Estimates, from a fitted model

Columns: ML-estimated direct bandgap [eV]; ML-estimated optical dielectric constant; ML-estimated band gap [eV]; ML-estimated Debye temperature [K]
Sr$_{0.98}$Cu$_{0.02}$O is 3.80, 3.45, 4.2, 424
GeS$_{0.1}$Te$_{0.9}$ is 0.40, 35.1, 0.68, 213
SrYAgSe3 is 2.45, 6.5, 2.2, 227
Mo$_{0.99}$Re$_{0.01}$S$_2$ is 1.82, 12.4, 1.8, 307
Li2ZrS3 is 2.65, 6.4, 2.6, 364
Na$_{0.3}$InAg$_{0.7}$O$_{2.04}$ is 2.69, 4.30, 2.6, 308
Al$_{1.75}$Fe$_{0.25}$O$_3$ is 3.98, 3.25, 3.9, 850
Cs$_2$H$_{16}$Pb$_3$O$_4$Br$_8$N$_4$ [Cmce] is 3.90, 3.30, 3.3, 156
Fe2.622Bi0.228O4 is 1.93, 6.5, 2.0, 508
Nb$_4$Li$_2$O$_{11}$ is 3.85, 4.92, 3.7, 480
Na2PdO2 is 2.80, 4.16, 1.7, 373